| compound | symmetry | method | CBM effective mass [m_0] |
|---|---|---|---|
| AuMgRbSe2 | Cmme | ML-r2SCAN+rVV10 | 0.40 |
| N10H12O3 | Cc | ML-r2SCAN+rVV10 | 10.9 |
| PtCaTeO6 | P-31c | ML-r2SCAN meta-GGA | 3.1 |
| Ac2SrS4 | I-42d | ML-r2SCAN+rVV10, without spin-orbit coupling, over all directions | 0.63 |
| ZnAgCl3 | C2/m | ML-r2SCAN+rVV10 | 0.38 |
| Bi8Sn4SrBa3Se6S18 | C2/c | ML-r2SCAN meta-GGA | 0.37 |
| Ag2PO3F | C2/c | ML-r2SCAN meta-GGA | 0.50 |
| Na3KSe2O8 | P2_12_12_1 | ML-r2SCAN meta-GGA | 0.58 |
| YN | Cmc21 | ML-r2SCAN meta-GGA | 0.37 |
| NbLi3SiO6 | Cm | ML-r2SCAN meta-GGA | 2.55 |
| Hg3Te2S | Cc | ML-r2SCAN+rVV10 | 0.050 |
| Rb5Cs2O2Br3 | I4/mmm | ML-r2SCAN+rVV10 | 0.40 |